HgCoV$_{4}$O$_{8}$ (R-3m, No. 166) by ML-DFT (r2SCAN) => magnetic polarization J 0.15 T